Estimated by a model fitted to DFT

{"compound": "theta-Al2O3", "space_group": "C2/m", "system": "In on Al's site next to La on Al's site", "method": "ML-DFT-HSE06", "pairing energy for In_Al^{0} + La_Al^{+1} ⇌ (In_Al–La_Al)^{+1} (positive means attraction) [eV]": 0.09}
{"compound": "low quartz (SiO2)", "system": "F-Li pair (F_i–Li_i)", "method": "ML-predicted DFT-HSE06", "pairing energy for F_i^{0} + Li_i^{+1} ⇌ (F_i–Li_i)^{+1} (positive means attraction) [eV]": 0.21}